# Approximate values from a learned model (not calculations)

According to ML-r2SCAN+rVV10, monolayer α-In2Se3 (octahedral In down) on Ga(010) has an unrelaxed W_sep of 1.82 J m⁻².
According to ML-DFT (r2SCAN), a neutral vacant Pr site (VPr) in PrSGe (space group P-6m2, No. 187) (in the praseodymium-rich limit) has a ΔEf of 4.42 eV.
At the ML-DFT (r2SCAN) level, titanium iron germanide (TiFe4Ge3) (space group P4/mmm, No. 123) shows a formation enthalpy of -0.03 eV atom⁻¹.
According to ML-r2SCAN with hybrid band edges, gallium nitride with an In0.9Al0.1O1.5 overlayer (remark: a learned potential made the glass; this method failed a lab check) has an electron injection barrier of -1.43 eV.
According to ML-DFT (r2SCAN), the (130) facet of niobium vanadium carbide (Nb3VC) (space group Cmcm, No. 63) has an electron work function of 4.29 eV.
According to ML-r2SCAN+rVV10, ML MoSSe (Se side down) supported on Ta2Se has an unrelaxed W_sep of 0.34 J m⁻².
According to ML-DFT (r2SCAN), a neutral vacant N site (VN) in lanthanum aluminum nitride (LaAl3N4) (space group Pmn21, No. 31) (in the nitrogen-rich limit) has a ΔEf of 4.14 eV.
At the ML-DFT (r2SCAN) level, alumina with a crystalline Zr3WN4 metal gate (remark: a learned potential made the glass) shows a rigid work of separation of 1.18 J m⁻².
According to ML-DFT (r2SCAN), amorphous Si0.73Y0.24Ti0.03O1.64N0.16 (remark: a learned potential made the glass) has an estimated bandgap with tail states of 3.31 eV.
At the ML-hybrid DFT (HSE06) level, LaCF6 (space group Pm-3m, No. 221) shows a high-frequency relative permittivity of 1.86.
At the ML-HSE06 + spin-orbit coupling level, the In0.25Al0.75As/aluminum arsenide interface (substrate: In0.2Ga0.8As(001)) (remark: this method failed a lab check) shows a conduction-band edge of AlAs above that of In0.25Al0.75As of -0.19 eV.
According to ML-DFT (r2SCAN), a-Si0.42La0.35Nb0.23O1.073N0.578 (remark: a learned potential made the glass) has a static dielectric constant of 18.0.
According to ML-DFT (r2SCAN), YAl3(ScO3)4 (space group R32, No. 155) (T/K = 300) has an isotope-pure lattice thermal conductivity (LTC) of 5.4 W/(m K).
According to ML-DFT (r2SCAN), NTiPdGa2 (space group I-4m2) has a compression modulus of 158 GPa.
According to ML-DFT (r2SCAN), Zr51Si38Zn11 metallic glass (remark: a learned potential made the glass) has a gravimetric density of 5.74 g/cm³.
At the ML-DFT (r2SCAN) level, hafnium oxide with a Ni3W metal gate, interfacial oxygen 2 nm⁻² (remark: a learned potential made the glass) shows a rigid work of separation of 2.60 J m⁻².
At the ML-r2SCAN+rVV10 with HSE06 band edges level, the samarium(0001)/zinc-blende boron nitride (110) interface (remark: this method failed a lab check; 4f levels left out) shows an n-type SBH of 2.82 eV.
At the ML-r2SCAN on a learned potential's paths level, Pd interstitial migration in intermetallic YTi2Pd4 (space group I4/mmm, No. 139) (path: the easiest) shows an Em of 0.43 eV.
At the ML-RPBE level, the (331) surface of CoZn7 (space group Fm-3m) shows a DFT-RPBE adsorption energy E_ads of C of 3.08 eV.
According to ML-DFT (r2SCAN), Ba2LiCe6Si4Ge3 (space group Cm, No. 8) has a compression modulus of 47.4 GPa.
According to ML-DFT (r2SCAN), Ba6Al7Ni2PdSe15 (space group I-42d, No. 122) (remark: without LO-TO splitting) has a highest optical phonon frequency at Γ of 429 cm^-1.
At the ML-r2SCAN+rVV10 level, amorphous 59SnO2-25.4ZnO-8.1Ga2O3-7.5In2O3 (mol%) (remark: a learned potential made the glass) shows an elastic modulus of 120 GPa.
At the ML-DFT (r2SCAN) level, hafnium oxide with a largely disordered Lu3Nb metal gate (remark: a learned potential made the glass; this method failed a lab check) shows an EWF of 3.38 eV.
At the ML-r2SCAN+rVV10 with HSE06 band edges level, ML phosphorene supported on iridium oxide (110) (remark: this method failed a lab check) shows an n-type SBH of 0.30 eV.